We used a machine-learned model to estimate what the named method would give for every value below; these are not calculations or measurements. Some random noise has been added.

Applied to the defect in Ge made by adding one Cl atom in an interstitial position to a vacancy decorated with four Te on adjacent substitutional sites, ML-estimated HSE06 gives the trap binding energy (last interstitial only, all species neutral, positive if trapped) as 1.1 eV.
ML-estimated r2SCAN predicts the relaxed adhesion energy (work per area to split the interface, minimized over which surface keeps the impurity) for Ag(111) on Si-ended V3Si(111) (A15 structure) with S at 0.81 monolayer coverage trapped beneath the film (remark: not checked against measurements) to be 0.6 J/m2.
Entry for the CoAl(110)/Ta-ended TaN(10-11) (tungsten carbide structure) stack with 4.4 N atoms per square nanometre between the layers (remark: this method has passed no lab check, and failed one on pairs that react): ML-estimated r2SCAN+rVV10 work of adhesion (energy per area to part the interface into relaxed surfaces, leaving the impurity where the energy is lower) = about 2.9 J/m².
At the ML-estimated r2SCAN level, the dopant segregation energy (positive if the dopant prefers the semiconductor interior to every interface site) for Pd at an interstitial site at the plane of contact between Er (hcp) and SiGe(001) (remark: an idealized interface) is about -2.6 eV.
This section concerns Sn(100) deposited over 4.3 atoms/nm² of Cr on rock salt-type KCl(001) (remark: not checked against measurements), whose work of separation after relaxation in ML-estimated r2SCAN is about 0.1 J/m2.
In ML-estimated HSE06, the binding energy (energy released when two neutral defects form a neutral pair) associated with Cu occupying one W site immediately neighbouring one Cl atom in place of a host S atom in monolayer WS2 is 2.59 eV.
In the case of the Nb interstitial paired with Cl at a site normally held by O at nearest-neighbour distance in hafnon, HfSiO4, the neutral complex binding energy from ML-estimated HSE06 is about -0.19 eV.
Within ML-estimated HSE06, the association energy (energy released on pairing, with all species neutral) for the As_O substitutional defect and Br occupying one O site on neighbouring sites in wurtzite BeO comes to 4.96 eV.
Result for one Sc atom in an interstitial position and a single Mo interstitial on neighbouring sites in anatase TiO2, ML-estimated HSE06 level, binding energy (energy released when two neutral defects form a neutral pair): about 0.3 eV.
Note on rock salt-type MgO(110) coated with CuZn(110), with an amount of Mn equivalent to 2/3 ML at the boundary (remark: this method failed a lab check: a work of adhesion's change between two substrates): interfacial work of separation with ML-estimated r2SCAN+rVV10 is about 2.3 J/m2.
The pair binding strength (energy by which the neutral pair lies below its separate neutral constituents) that ML-estimated HSE06 assigns to the nearest-neighbour pair of S on the Si sublattice and Nb at an interstitial site in SiGe (F-43m) is about 1.1 eV.
With the ML-estimated r2SCAN+rVV10 functional, the relaxed separation work (lower of the values for leaving the impurity on the film or on the substrate) for Na(110) on B-ended rhombohedral MoB2-type MoB2(0001) with B at a coverage of 1.00 ML where the two meet (remark: this method has passed no lab check, and failed one on pairs that react) works out to 1.57 J/m².
